ZrO₂ (No. 14), O-site Cl (ClO) by ML-r²SCAN with HSE06 band edges (remark: further charges may be stable) => (+/0) CTL above the VBM 4.84 eV
Ba₂As₂O₇ (No. 12), As-on-Ba antisite (AsBa) by ML-r²SCAN with HSE06 band edges (remark: further charges may be stable) => (+/0) CTL above the VBM 3.06 eV
Ba3SbN (P63/mmc), O on N's site by ML-r²SCAN+rVV10 with HSE06 band edges (remark: further charges may be stable) => (+/0) CTL above the VBM 1.43 eV
AgAlSe2 (I-42d), interstitial Al by ML-r²SCAN with HSE06 band edges (remark: further charges may be stable) => (+/0) CTL above the VBM 2.15 eV